These calculated values have been blurred a little, so none is exact

When a vacancy on the germanium site in germanium is calculated with approximate HSE06 (remark: at or just beyond a band edge in HSE06), the distance of the +1/0 level below the conduction band is 0.79 eV.
When a nearest-neighbor pair of a missing silicon atom and an O_N substitution in β-Si3N4 (P63/m) is calculated with approximate HSE06 (remark: the host may rearrange around O_N–v_Si(0); O_N–v_Si can rearrange into a lower defect; the host may rearrange around O_N(0); v_Si can rearrange into a lower defect), the binding energy, neutral complex from neutral partners is 6.05 eV.
We ran approximate HSE06 on a nearest-neighbor pair of S replacing an O atom and Hf substituting for Ga in β-Ga2O3 (C2/m) and found that its transition level above valence band (+3/+1) is 1.34 eV.
We ran approximate HSE06 on the Ta_Zr substitutional defect adjacent to an interstitial O atom in monoclinic ZrO2 (remark: Ta_Zr–O_i(+1) is lower with its parts further apart) and found that its binding energy (positive if they attract) (Ta_Zr(+1) + O_i(0) → Ta_Zr–O_i(+1)) is 0.04 eV.
We ran approximate HSE06 on gallium on the silicon site beside arsenic at a silicon site in low quartz (SiO2) and found that its (0/-2) level measured from the valence band maximum is 6.03 eV.
When a complex of H at an interstitial site and a vacancy left by a missing Ga atom at nearest-neighbour separation in wurtzite GaN is calculated with approximate HSE06, the complex binding energy, v_Ga(0) + H_i(+1) → v_Ga–H_i(+1) is 2.52 eV.
We ran approximate HSE06 on the H_i defect as a nearest neighbour of a single O interstitial in alpha-Al2O3 (R-3c) (remark: the host may rearrange around H_i–O_i(+3); the host may rearrange around O_i(+2)) and found that its binding energy (positive if they attract) (H_i(+1) + O_i(+2) → H_i–O_i(+3)) is -0.38 eV.
When Al at a Si site next to a Sn_Si substitution in diamond cubic Si (Fd-3m) is calculated with approximate HSE06 (remark: Al_Si–Sn_Si(+1) may not be converged; Al_Si–Sn_Si(0) may not be converged; at or just beyond a band edge in HSE06), the +1/0 thermodynamic level below the CBM is 1.66 eV.
When a complex of Se on the S site and interstitial H in bulk 2H-MoS2 is calculated with approximate HSE06, the binding energy (Fermi level at the conduction band's bottom) is -0.16 eV.
When a complex of C on the O site and Sr on the Hf site in monoclinic HfO2 is calculated with approximate HSE06 (remark: the host may rearrange around C_O–Sr_Hf(+1)), the transition level below conduction band (+2/+1) is 2.75 eV.
We ran approximate HSE06 on Sn on the In sublattice and the Al-on-Zn substitution side by side in crystalline InGaZnO4, with Ga and Zn ordered in rows and found that its binding energy of the pair in charge state +2 is 0.24 eV.
When the Sn interstitial [+2] in ZnO (P63mc) (wurtzite) is calculated with approximate r2SCAN, the rate-limiting migration barrier (within the (0 0 1) plane) is 1.2 eV.